the LaThMn4Ag6(0001) surface (space group R-3m, no. 166) was studied in ML-r²SCAN, where its E_surf equals 1.15 J m-2.
Cu6GeAl (space group P4/mmm, no. 123) was studied in ML-r²SCAN, where its rigidity modulus equals 53 GPa.
Y5Co2O12 (space group P1, no. 1) was studied in ML-r2SCAN+U (remark: without LO-TO splitting), where its highest optical phonon frequency at Γ equals 667 cm⁻¹.
Within ML-r2SCAN+rVV10, amorphous titanium strontium zirconium hafnium oxide (Sr/(Ti+Sr+Zr+Hf) = 0.13, Zr/(Ti+Sr+Zr+Hf) = 0.11, Hf/(Ti+Sr+Zr+Hf) = 0.05) (remark: a learned potential made the glass) is found to have a ΔEf of -3.41 eV atom⁻¹.
Within ML-r²SCAN, a-Ge–Si–Te–Se (32 at.% Ge, 19 at.% Si, 27 at.% Te and 22 at.% Se) (remark: a learned potential made the glass) is found to have a static dielectric constant ε0 of 16.1.
the Ac2Sc3AlCrS10(11-20) surface (space group R3m, no. 160) was studied in ML-r²SCAN, where its E_surf equals 0.70 J m-2.
Ge15SbO32 (space group P-4m2, no. 115) was studied in ML-r2SCAN+U, where its rigidity modulus equals 118 GPa.
Within ML-r2SCAN+rVV10, R-3m NaInSe2(10-14) on I41/amd ScVO4(101) (remark: this method failed a lab check) is found to have a separation work of 0.59 J m-2.
Hf2CrTc3Ru3 (space group Immm, no. 71) was studied in ML-r²SCAN, where its predicted bandgap energy equals 0.00 eV.
The (10-11) surface of CaLaNaF6 (space group P3) was studied in ML-r²SCAN, where its E_surf equals 0.67 J m-2.
Within ML-r²SCAN, amorphous Co41Fe20Zr33Si6 (remark: a learned potential made the glass) is found to have a ΔEf of -0.13 eV atom⁻¹.
Within ML-HSE, H(i) in ZrTiO4 (zirconium titanate) (space group P2/c, no. 13) (remark: further charges may be stable) is found to have a (+1/0) level relative to the valence band maximum of 3.97 eV.
amorphous Zr29Si26Y23Zn22 oxide was studied in ML-r2SCAN+rVV10 (remark: a learned potential made the glass), where its density equals 4.63 g/cm^3.
Within ML-r²SCAN, C5H5AgO4 (space group P2_1, no. 4) is found to have an electron effective mass m* of 3.6 m0.
KTa0.25Nb0.75O3/AgTaO3 on LaScO3(001) was studied in an ML model of a dielectric-dependent hybrid+SOC (remark: this method failed a lab check), where its CBO (second layer − the first layer) equals 0.68 eV.
Cs3Au3Bi2 (space group R-3m) was studied in ML-r2SCAN+rVV10, where its K0 equals 18.9 GPa.